Ga2S3 (space group Cm) / ML-r²SCAN+rVV10 (remark: without LO-TO splitting) / highest optical phonon frequency at Γ 421 cm-1
MnAs₂SeS₃ (space group No. 4) / ML-r²SCAN+rVV10 (remark: without LO-TO splitting) / highest optical phonon frequency at Γ 373 cm-1
SPdHfO₆ (space group No. 149) / ML-r²SCAN+U (remark: without LO-TO splitting) / highest optical phonon frequency at Γ 881 cm-1
MgV2O6 (space group P-31m) / ML-r²SCAN (remark: without LO-TO splitting) / highest optical phonon frequency at Γ 766 cm-1
RbSm₂AgS₄ (space group No. 63) / ML-r²SCAN (remark: without LO-TO splitting) / highest optical phonon frequency at Γ 313 cm-1
Bi₂CrPO₇ (space group No. 74) / ML-r²SCAN+U (remark: without LO-TO splitting) / highest optical phonon frequency at Γ 990 cm-1
BiSc3Ti5O16 (space group C2/m) / ML-r²SCAN (remark: without LO-TO splitting) / highest optical phonon frequency at Γ 811 cm-1
IrGeSe (space group No. 14) / ML-r²SCAN (remark: without LO-TO splitting) / highest optical phonon frequency at Γ 304 cm-1
Li2CuZrO4 (space group C2/m) / ML-r²SCAN+U (remark: without LO-TO splitting) / highest optical phonon frequency at Γ 643 cm-1
Ti₃N (space group No. 182) / ML-r²SCAN (remark: without LO-TO splitting) / highest optical phonon frequency at Γ 588 cm-1
Ni₄B₃ (space group No. 15) / ML-r²SCAN (remark: without LO-TO splitting) / highest optical phonon frequency at Γ 727 cm-1
LuCuZnAs2 (space group P3m1) / ML-r²SCAN (remark: without LO-TO splitting) / highest optical phonon frequency at Γ 213 cm-1
Bi₂B₄O₉ (space group No. 129) / ML-r²SCAN (remark: without LO-TO splitting) / highest optical phonon frequency at Γ 1312 cm-1
Li2SrSb2S7 (space group Cmcm) / ML-r²SCAN (remark: without LO-TO splitting) / highest optical phonon frequency at Γ 439 cm-1
BaAgO₂ (space group No. 63) / ML-r²SCAN (remark: without LO-TO splitting) / highest optical phonon frequency at Γ 499 cm-1
CsAgThSe₃ (space group No. 63) / ML-r²SCAN+rVV10 (remark: without LO-TO splitting) / highest optical phonon frequency at Γ 196 cm-1
BNO₄ (space group No. 82) / ML-r²SCAN (remark: without LO-TO splitting) / highest optical phonon frequency at Γ 1417 cm-1
Nb₁₂Ga₃GeO₆ (space group No. 189) / ML-r²SCAN (remark: without LO-TO splitting) / highest optical phonon frequency at Γ 561 cm-1
Mg3Be2O2N2 (space group R-3m) / ML-HSE (remark: without LO-TO splitting) / highest optical phonon frequency at Γ 926 cm-1
FrLiPbS₂ (space group No. 12) / ML-r²SCAN+rVV10 (remark: without LO-TO splitting) / highest optical phonon frequency at Γ 373 cm-1
ZnNiRuO₄ (space group No. 91) / ML-r²SCAN+U (remark: without LO-TO splitting) / highest optical phonon frequency at Γ 670 cm-1
Zn3ZrTi2N6 (space group P31m) / ML-r²SCANh (remark: without LO-TO splitting) / highest optical phonon frequency at Γ 724 cm-1
YHfInSe₅ (space group No. 36) / ML-r²SCAN+rVV10 (remark: without LO-TO splitting) / highest optical phonon frequency at Γ 247 cm-1
CaMg5P4 (space group P-3m1) / ML-HSEsol (remark: without LO-TO splitting) / highest optical phonon frequency at Γ 368 cm-1
Cu₃MgFe₂O₈ (space group No. 166) / ML-r²SCAN (remark: without LO-TO splitting) / highest optical phonon frequency at Γ 643 cm-1
titanium(IV) nitride (space group No. 220) / ML-r²SCAN (remark: without LO-TO splitting) / highest optical phonon frequency at Γ 736 cm-1
Ag2MnSnS4 (space group I-42m) / ML-r²SCAN (remark: without LO-TO splitting) / highest optical phonon frequency at Γ 339 cm-1
Sr2TeS (space group R-3m) / ML-r²SCAN+rVV10 (remark: without LO-TO splitting) / highest optical phonon frequency at Γ 212 cm-1
LuNaO2 (space group P63/mmc) / ML-r²SCAN (remark: without LO-TO splitting) / highest optical phonon frequency at Γ 556 cm-1
CsHgF₃ (space group No. 221) / ML-r²SCAN (remark: without LO-TO splitting) / highest optical phonon frequency at Γ 346 cm-1
NaMg6AlGe3O13(OH)F (space group P-1) / ML-r²SCAN (remark: without LO-TO splitting) / highest optical phonon frequency at Γ 2360 cm-1
RbAl2TaO6 (space group I41/a) / ML-HSE (remark: without LO-TO splitting) / highest optical phonon frequency at Γ 1011 cm-1